Estimates for ideal, clean interfaces

compound, method, remark, result
PdGe(011) on top of Pa(110), ML-predicted r²SCAN+rVV10, -, separation work 3.06 J m-2
NdGa2(0001) on top of RuAl(111), ML-predicted r²SCAN+rVV10, -, separation work 4.71 J m-2
ScGe(010) on top of SrTiO3(100), ML-predicted r²SCAN+rVV10, this method failed a lab check: work of separation, separation work 2.5 J m-2
P6/mmm CoSn(10-10) on P-421m BaS3(100), ML-predicted r²SCAN+rVV10, this method failed a lab check: work of separation, separation work 1.57 J m-2
P6/mmm ZrB2(11-20) on Fm-3m Pb(110), ML-predicted r²SCAN+rVV10, -, separation work 2.04 J m-2
NiMnSb(100) on top of CaS(100), ML-predicted r²SCAN+rVV10, this method failed a lab check: work of separation, separation work 1.61 J m-2
Sc3InN(110) on top of cubic ZrO2(110), ML-predicted r²SCAN+rVV10, this method failed a lab check: work of separation, separation work 2.63 J m-2
Ni(001) on ZrO2(111) (baddeleyite structure), ML-predicted r²SCAN+rVV10, this method failed a lab check: a work of adhesion's change between two substrates, ideal work of separation (W_sep) 1.57 J m-2
Pt2Ge3(201) on top of Pb(100), ML-predicted r²SCAN+rVV10, -, separation work 1.35 J m-2
TaB2(10-11) on top of Nb4N5(100), ML-predicted r²SCAN+rVV10, -, separation work 2 J m-2
UO3(100) on top of monoclinic Al2O3(100), ML-predicted r²SCAN+rVV10, -, separation work 0.61 J m-2
Pm-3m FeCo(110) on R-3 CaSnO3(01-12), ML-predicted r²SCAN+rVV10, this method failed a lab check: work of separation, separation work 1.72 J m-2
HoTl(100) on top of TiSi2(010) [Cmcm], ML-predicted r²SCAN+rVV10, -, separation work 3.15 J m-2
Nb(110) on top of TiPtGe(110), ML-predicted r²SCAN+rVV10, this method failed a lab check: work of separation, separation work 3.91 J m-2
Cmcm Sr2Ta2O7(010) on Pnma Sb2S3(100), ML-predicted r²SCAN+rVV10, -, separation work 0.43 J m-2
NbAs(101) on top of LaYO3(001), ML-predicted r²SCAN+rVV10, this method failed a lab check: work of separation, separation work 2.1 J m-2
CuAu(110) on top of Nb(110), ML-predicted r²SCAN+rVV10, -, separation work 4.01 J m-2
Pd3B(001) on top of Sr2Nb2O7(010), ML-predicted r²SCAN+rVV10, this method failed a lab check: work of separation, separation work 0.89 J m-2
LuRh2(110) on top of Ta2GaC(0001), ML-predicted r²SCAN+rVV10, -, separation work 5.02 J m-2
NbRuSb(100) on top of ZnAl2Te4(100), ML-predicted r²SCAN+rVV10, -, separation work 1.22 J m-2
NiSb2(010) on top of fcc Co(110), ML-predicted r²SCAN+rVV10, -, separation work 2.71 J m-2
SrTiO3(110) on top of Sc2Se3(001), ML-predicted r²SCAN+rVV10, -, separation work 1.33 J m-2
HgIn(01-12) on top of rhombohedral GeTe(11-20), ML-predicted r²SCAN+rVV10, this method failed a lab check: work of separation, separation work 0.73 J m-2
ScPd3(111) on top of Nb(111), ML-predicted r²SCAN+rVV10, -, separation work 3.71 J m-2
TmTl(110) on top of IrO2(100), ML-predicted r²SCAN+rVV10, -, separation work 4.38 J m-2
Pm-3m TmAu(111) on Pnma BaCu2Se2(101), ML-predicted r²SCAN+rVV10, this method failed a lab check: work of separation, separation work 2.04 J m-2
Pd(110) on top of MoSe2(0001), ML-predicted r²SCAN+rVV10, this method failed a lab check: work of separation, separation work 1.48 J m-2
P63/mmc Hf2S(0001) on P42/mnm V8N(100), ML-predicted r²SCAN+rVV10, -, separation work 4.39 J m-2
Zr5Si3(10-10) on top of CdTe(110), ML-predicted r²SCAN+rVV10, this method failed a lab check: work of separation, separation work 1.86 J m-2
P42/mnm CrO2(110) on Pnma Fe3C(010), ML-predicted r²SCAN+rVV10, -, separation work 2.78 J m-2
Nb(100) on top of As2O5(100), ML-predicted r²SCAN+rVV10, this method failed a lab check: work of separation, separation work 4.02 J m-2
Ti2InN(0001) on top of HfB2(10-11), ML-predicted r²SCAN+rVV10, -, separation work 4.28 J m-2